compound  symmetry  method  remark  result
hexagonal BN(0001) with an Ag3AsS3(11-20) overlayer  -  ML-r²SCAN+rVV10 with HSE06 band edges  -  ΔEv (Ag3AsS3 relative to BN) 1.69 eV
CEr2Te  P6_3/mmc, #194  ML-r²SCAN+rVV10  4f levels left out  predicted bandgap 0.00 eV
magnesium indium sulfide (MgIn2S4)  C2/m, #12  ML-PBEsol  -  K0 47.1 GPa
stannite CoCu2GeSe4  -  ML-r²SCAN and r²SCAN+rVV10  -  ε_inf 12.3